Estimates for ideal, clean interfaces

With surrogate r²SCAN+rVV10, we obtain for P213 RhSi(100) on Pnma Ni2Ge(100) a work of interfacial separation of 2.77 J/m².
Calculations on Fm-3m InTe(111) on Fd-3m LiGa(110) with surrogate r²SCAN+rVV10 yield a work of interfacial separation of 0.8 J/m².
With surrogate r²SCAN+rVV10, we obtain for the Ce (111)/V₂C (110) interface (remark: this method has passed no lab check, and failed one on pairs that react) a work of separation (WoS) of 3.31 J/m².
With surrogate r²SCAN+rVV10, we obtain for Pm-3m LaMg(110) on I4/mmm Mn3Ga(001) a work of interfacial separation of 2.24 J/m².
Calculations on P63/mmc Zr(0001) on Pm-3m Ti3AlC(110) with surrogate r²SCAN+rVV10 yield a work of interfacial separation of 4.18 J/m².
Calculations on Co(0001) on SnO2-ended BaSnO3(001) (cubic perovskite structure) with surrogate r²SCAN+rVV10 (remark: this method failed a lab check: a work of adhesion's change between two substrates) yield a work of separation (WoS) of 1.96 J/m².
Calculations on Fm-3m TiC(100) on Fm-3m La(100) with surrogate r²SCAN+rVV10 yield a work of interfacial separation of 2.16 J/m².
Calculations on tetragonal MoSi₂ (101)/tetragonal WSi₂ (101) with surrogate r²SCAN+rVV10 yield a work of interfacial separation of 5.43 J/m².
With surrogate r²SCAN+rVV10, we obtain for orthorhombic Co₂Si (001)/cubic PbF₂ (111) (remark: this method failed a lab check: work of separation) a work of interfacial separation of 0.85 J/m².
Calculations on monoclinic HfTe₃ (001)/cubic TiN (100) with surrogate r²SCAN+rVV10 yield a work of interfacial separation of 1.17 J/m².
Calculations on tetragonal PdS (110)/tetragonal MgH₂ (110) with surrogate r²SCAN+rVV10 yield a work of interfacial separation of 1.15 J/m².
Calculations on Zn(0001) on Si3N4(10−10) (α-silicon nitride structure) with surrogate r²SCAN+rVV10 (remark: this method failed its lab check) yield a work of separation (WoS) of 1.68 J/m².